Estimates, from a fitted model

Columns: ML-estimated lattice thermal conductivity κ_L [W/(m K)]; ML-estimated Young's modulus [GPa]; ML-estimated formation enthalpy [eV/atom]; ML-estimated melting point [K]; ML-estimated θ_D [K]
PbCu₅Eu | 1.90, 90, -0.16, 1100, 220
Tl₂ZrCs₂S₄ | 0.58, 28, -1.26, 1200, 150
Y2ZnS4 | 4.23, 76, -1.99, 1800, 310
Lu2SnCl [C2/m] | 3.64, 80, -1.33, 1600, 210
Ga₈Cu₄Tb | 2.20, 140, -0.29, 1000, 350
ordered Ta₀.₅Nb₁.₅Au | 6.0, 190, -0.14, 1900, 260
NaSbCu | 1.40, 46, -0.25, 900, 230
LaGeAs3 | 1.71, 80, -0.74, 1200, 250
NiErTe [Pnma, No. 62] | 2.97, 90, -0.92, 1600, 230
BeKSb [P4/nmm, No. 129] | 5.00, 52, -0.32, 1200, 280
Ta₀.₁₂₉Nb₀.₇₃₁CoSb | 3.38, 190, -0.36, 1600, 360
Cu₀.₀₀₂₅Ag₀.₀₀₇₅Bi₂TeSe₂ | 0.80, 51, -0.26, 920, 170
Co₀.₂₇LuNi₀.₇₃Sb | 3.94, 150, -0.85, 1700, 300
CoNbS₂ | 7.2, 140, -0.94, 1500, 360
Ga₃La₃Si₃Te₁₃ | 0.83, 42, -0.80, 1100, 180
LaFe4Bi12 | 0.93, 71, -0.05, 860, 170